Estimates for ideal, clean interfaces

{"formula": "CdF2(110) covered by Li2S(110)", "xc": "estimated r2SCAN+rVV10", "work of separation [J/m²]": 1.76}
{"formula": "SiS2(010) covered by InS(100)", "xc": "estimated r2SCAN+rVV10", "work of separation [J/m²]": 0.16}
{"formula": "HoHg(100) covered by Ir3Si(001)", "xc": "estimated r2SCAN+rVV10", "work of separation [J/m²]": 4.7}
{"formula": "Be(0001) bonded to Ta-terminated tungsten carbide-structured TaN(10−11)", "xc": "estimated r2SCAN+rVV10", "remark": "this method has passed no lab check, and failed one on pairs that react", "work of separation [J/m²]": 4}
{"formula": "Fm-3m Ir(100) on Fm-3m BaSe(100)", "xc": "estimated r2SCAN+rVV10", "remark": "this method failed a lab check: work of separation", "work of separation [J/m²]": 1.56}
{"formula": "Pm-3m SrHg(100) on P-31m BaSb2O6(10-12)", "xc": "estimated r2SCAN+rVV10", "remark": "this method failed a lab check: work of separation", "work of separation [J/m²]": 2.66}
{"formula": "TiSi2(010) (Cmcm) covered by Pb(111)", "xc": "estimated r2SCAN+rVV10", "work of separation [J/m²]": 1.81}
{"formula": "CaHCl(001) covered by Au(100)", "xc": "estimated r2SCAN+rVV10", "remark": "this method failed a lab check: work of separation", "work of separation [J/m²]": 0.37}